Estimates, from a fitted model

# ML-estimated band gap [electron-volts]; ML-estimated volume per atom [Å³/atom]
MoS$_{1.8}$Te$_{0.2}$ is 1.6 18.38
BaNd$_2$O$_4$ is 4.6 16.95
Cd$_3$AgPO$_6$ is 3.0 13.33
TlSmTe$_2$ is 0.9 34.6
SrCdGeSe4 is 2.5 27.6
RbS$_3$ is 2.4 28.0
NaSi0.8Ge0.2 is 1.3 24.2
La$_2$Ti$_3$MgO$_{10}$ is 3.4 11.93